triclinic Zr₆Fe₃Si₂Sb [P1] / ML-LDA / E_f: -0.6 eV/atom
tetragonal Na₄SnSe₄ [P4̄2₁c], Ca(Na) defect / ML-HSE06 (remark: further charges may be stable) / (0/-) charge transition level above the VBM: 2.3 eV
hafnium diselenide (0001)/silicon(100) / ML-r2SCAN+rVV10 (remark: this method failed a lab check) / work of separation (WoS): 0.6 J m-2
rhombohedral ZnAl₄As₄Se [R3m] / ML-r2SCAN+rVV10 / isotopically pure average lattice thermal conductivity at 300 K (r2SCAN, BTE): 24 W/m-K